* La2N2Se2Zr (I4/mmm): ML-r2SCAN + SOC conduction spin splitting coefficient α 0.000 eV Å
* AgRuTc5 (P-1): ML-r2SCAN states at Fermi level 0.7 per eV per atom